rhombohedral PbZnAl₂(112̄0) slab (R3̄m, #166) | ML-DFT (r2SCAN) | work function φ: 4.10 eV